A fitted model's guesses for possibly hypothetical materials (not simulated directly).

crystalline Ta3AlN4 deposited on amorphous ZrO2 | ML-DFT-r2SCAN (remark: a learned potential made the glass) | work per unit area to separate the interface without relaxation 2.29 J m-2
crystalline Ru3WC4 on amorphous Al2O3 | ML-DFT-r2SCAN (remark: a learned potential made the glass) | work per unit area to separate the interface without relaxation 0.97 J m-2
Zr3Ba deposited on amorphous HfO2 | ML-DFT-r2SCAN (remark: a learned potential made the glass) | work per unit area to separate the interface without relaxation 2.48 J m-2
InNb on amorphous Al2O3 | ML-DFT-r2SCAN (remark: a learned potential made the glass) | work per unit area to separate the interface without relaxation 0.52 J m-2
largely disordered Au3Cr deposited on amorphous HfO2 | ML-DFT-r2SCAN (remark: a learned potential made the glass) | work per unit area to separate the interface without relaxation 1.44 J m-2
Hf3Rh on amorphous Al2O3 | ML-DFT-r2SCAN (remark: a learned potential made the glass) | work per unit area to separate the interface without relaxation 3.57 J m-2
Ga3Cr deposited on amorphous HfSiO4, with 4.5 O/nm² at the interface | ML-DFT-r2SCAN (remark: a learned potential made the glass) | work per unit area to separate the interface without relaxation 1.30 J m-2
ZrNb deposited on amorphous Al2O3 | ML-DFT-r2SCAN (remark: a learned potential made the glass) | work per unit area to separate the interface without relaxation 3.43 J m-2
largely disordered CaNb deposited on amorphous ZrO2 | ML-DFT-r2SCAN (remark: a learned potential made the glass) | work per unit area to separate the interface without relaxation 4.07 J m-2
V3Ni deposited on amorphous Al2O3 | ML-DFT-r2SCAN (remark: a learned potential made the glass) | work per unit area to separate the interface without relaxation 2.55 J m-2
largely disordered Ba3Si deposited on amorphous Al2O3 | ML-DFT-r2SCAN (remark: a learned potential made the glass) | work per unit area to separate the interface without relaxation 2.68 J m-2
MgOs deposited on amorphous Al2O3, with 7 O/nm² at the interface | ML-DFT-r2SCAN (remark: a learned potential made the glass) | work per unit area to separate the interface without relaxation 2.80 J m-2